Approximate values: calculated results with some random noise added.

The value we adopt for the approximate HSE06 migration energy (E_m) for three-dimensional transport of Zr diffusing interstitially in gallium arsenide (charge state +1, unpaired electrons: 3) (remark: If the spin changes on the way, to 1 unpaired electrons, the barrier in r2SCAN could be as low as 1.26 eV) is about 2.17 eV.
This section concerns Hf diffusing interstitially in zinc-blende boron arsenide (F-43m, No. 216, charge state 0), whose migration energy (E_m) for three-dimensional transport in approximate r2SCAN is about 2.35 eV.
For the migration energy (E_m) for three-dimensional transport of diffusion of Te-site Se via Te vacancies in zinc telluride (charge state 0), approximate HSE06 yields 1.6 eV.
Checked the approximate r2SCAN migration energy along [0 0 1] for As diffusing interstitially in orthorhombic disilicon dinitride oxide (Cmc21, No. 36, charge state +1) (remark: At the highest saddle the closed shell isn't the lowest electronic state; If the spin changes on the way, to 2 unpaired electrons, the barrier in r2SCAN could be as low as 0.53 eV; If the spin changes on the way, to 2 unpaired electrons, the barrier in HSE06 could be as low as 0.58 eV) and got 1.46 eV.
The approximate r2SCAN functional places the migration energy (E_m) for three-dimensional transport for diffusion of Zn-site Cu via Zn vacancies in zinc-blende ZnS (F-43m, No. 216, charge state -3) (remark: The guest and the vacancy have formal charges of one sign, so they may repel, and be kept together only by the definition) at about 1.37 eV.
The migration energy (E_m) for three-dimensional transport for H diffusing interstitially in silicon (charge state +1), according to approximate HSE06, is about 0.45 eV.
